The (201) surface of MgMnP2O7 (C2) was studied in an ML model of the study of adsorption in HSE06 (starting from r2SCAN's structures), where its E_ads of CO (HSE06) equals -0.37 eV.